Surrogate-model predictions

crystal  space group  case  theory  remark  result
HfO2  Pca21  Be atom at an interstitial site next to an extra, interstitial H atom  surrogate HSE06  shallow levels aren't counted  ε(-1/-3) − E_V 5.53 eV
4H-SiC  P63mc  single Cl atom replacing C as a nearest neighbour of Cl occupying one C site  ML-predicted HSE06  -  binding energy at E_F = mid-gap -0.99 eV
α-quartz SiO2  -  nearest-neighbour configuration of substitutional P on the O site and As on the Si sublattice  surrogate HSE06  shallow levels aren't counted  +4/+3 thermodynamic level (from VBM) 0.02 eV
β-Ga2O3  -  Cd occupying one Ga site directly beside a single C atom replacing Ga  ML-predicted HSE06  -  binding energy of the +1 complex 1 eV